Machine-learning estimates, not calculations

crystal & method & work of separation [J/m²] \\
\hline
WB (001) (I4_1/amd)/TaC (100) (Fm-3m) interface & surrogate r2SCAN+rVV10 & 3.85 \\